Output of a DFT surrogate for materials that may not exist (not simulated directly)

Within ML-r2SCAN+rVV10, P42/mnm MoO2(101) on P-3m1 Ge2Sb2Te5(0001) (remark: this method failed a lab check) is found to have a work of separation per unit area of 0.6 J/m^2.

tetragonal Pt3Ge(112) on top of orthorhombic Pd3B(010) was studied in ML-r2SCAN+rVV10 (remark: this method failed a lab check), where its work of separation per unit area equals 3.4 J/m^2.

Fm-3m Al(111) on R-3m Ba2NF(10-11) was studied in ML-r2SCAN+rVV10 (remark: this method failed a lab check), where its work of separation per unit area equals 0.9 J/m^2.

Within ML-r2SCAN+rVV10, orthorhombic Nb2C(100) on top of rhombohedral Al2O3(01-12) (remark: this method failed a lab check) is found to have a work of separation per unit area of 2.0 J/m^2.

Within ML-r2SCAN+rVV10, Fm-3m SrS(100) on P3121 Se(10-10) (remark: this method failed a lab check) is found to have a work of separation per unit area of 0.4 J/m^2.

Cmcm BaPd(010) on I-42d CuInS2(101) was studied in ML-r2SCAN+rVV10 (remark: this method failed a lab check), where its work of separation per unit area equals 1.4 J/m^2.

cubic FeNi3(110) on top of monoclinic ScAl3N4(010) [wurtzite (11-20)] was studied in ML-r2SCAN+rVV10 (remark: this method failed a lab check), where its work of separation per unit area equals 2.3 J/m^2.

Within ML-r2SCAN+rVV10, P42/mnm RuO2(100) on Pm-3m LiTl(110) (remark: this method failed a lab check) is found to have a work of separation per unit area of 2.4 J/m^2.

tetragonal Pd4S(001) on top of tetragonal BaTiO3(210) was studied in ML-r2SCAN+rVV10 (remark: this method failed a lab check), where its work of separation per unit area equals 1.6 J/m^2.

SiO2(100) (P4_12_12) on top of orthorhombic Na2PtO2(011) was studied in ML-r2SCAN+rVV10 (remark: this method failed a lab check), where its work of separation per unit area equals 2.2 J/m^2.

hexagonal NbN(10-10) on top of tetragonal SrS2(112) was studied in ML-r2SCAN+rVV10 (remark: this method failed a lab check), where its work of separation per unit area equals 0.8 J/m^2.

Within ML-r2SCAN+rVV10, orthorhombic Ag2GeS3(100) on top of tetragonal BaTiO3(100) (remark: this method failed a lab check) is found to have a work of separation per unit area of 0.6 J/m^2.

tetragonal BaTiO3(100) on top of rhombohedral Ba2BiSbO6(11-20) was studied in ML-r2SCAN+rVV10 (remark: this method failed a lab check), where its work of separation per unit area equals 1.4 J/m^2.

Within ML-r2SCAN+rVV10, bct Pa(110) on top of monoclinic ScTaO4(110) (remark: this method failed a lab check) is found to have a work of separation per unit area of 1.8 J/m^2.

rock-salt GdSb(100) on top of half-Heusler NbFeSb(100) was studied in ML-r2SCAN+rVV10 (remark: this method failed a lab check), where its work of separation per unit area equals 2.1 J/m^2.

Within ML-r2SCAN+rVV10, R-3m Sr3V2O8(01-12) on I-4 ZnGa2Te4(001), fit 2 (remark: this method failed a lab check) is found to have a work of separation per unit area of 0.8 J/m^2.